Task: estimate the ML-r²SCAN+U result for Cs2NiO4 (Pnma).
Answer: estimated bandgap 1.2 eV

Task: estimate the ML-r²SCAN+rVV10 result for Co2FeSi(110) [Fm-3m]/HgF2(110) [Fm-3m] (remark: this method failed a lab check).
Answer: separation work 2.3 J/m2

Q: What does ML-DFT (r2SCAN) give for glassy Si0.51La0.39Ta0.1O1.19N0.44 (remark: a learned potential made the glass)?
A: The E_form is -2.7 eV/atom.

Task: estimate the ML-HSE06, on the structure from r²SCAN result for Li5Ni4GaTi2O12 (C2).
Answer: electronic contribution to the dielectric constant 4.3

Task: estimate the ML-r²SCAN+U result for a neutral Ta vacancy in TaLiO4 (I41md) (Ta-rich).
Answer: E_form 14.8 eV

Task: estimate the ML-r²SCAN+rVV10 result for Mg(0001) on Nb2O5(110) (B-type pentoxide structure) (remark: this method failed a lab check).
Answer: ideal work of separation (W_sep) 1.4 J/m2

Q: What does ML-DFT (r2SCAN) give for the Fe2Pd8As(001) surface (C2/m)?
A: The γ_surf is 1.4 J/m2.

Q: What does ML-DFT (r2SCAN) give for glassy B86P14 (at.%) (remark: a learned potential made the glass)?
A: The E_form is 0.0 eV/atom.

Task: estimate the ML-r²SCAN+rVV10 result for glassy BaO–TiO2 (90 mol% BaO, 10 mol% TiO2) (remark: a learned potential made the glass).
Answer: E_form -2.9 eV/atom

Task: estimate the ML-DFT (r2SCAN) result for AsP3Rh2S6Cl6 (R3).
Answer: estimated bandgap 2.0 eV

Task: estimate the ML-r²SCAN+rVV10 with HSE06 band edges result for TiO2(112) [I4_1/amd] covered by NbGa3(112) [I4/mmm] (remark: this method failed a lab check).
Answer: n-type barrier height 0.3 eV

Q: What does ML-r²SCAN+rVV10 give for MnH28C29N8O8 (P-1)?
A: The hole effective mass is 24 m₀.

Task: estimate the ML-r²SCAN with HSE06 band edges result for Mn on Ga's site in BiGaTeO6 (P312) (remark: further charges may be stable).
Answer: (+1/0) CTL above the VBM 1.3 eV

Task: estimate the ML-r²SCAN+rVV10 result for Pb(001) on orthorhombic perovskite-structured LaScO3(100) (remark: this method failed a lab check).
Answer: ideal work of separation (W_sep) 0.6 J/m2

Q: What does ML-r²SCAN with HSE06 band edges give for a Li-on-Ca substitution in calcium stannate (I4/mcm) (remark: further charges may be stable)?
A: The (0/-1) CTL above the VBM is 1.1 eV.

Q: What does ML-DFT (r2SCAN) give for melt-quenched amorphous Fe71Nb4B25 (at.%) (remark: a learned potential made the glass)?
A: The E_form is 0.0 eV/atom.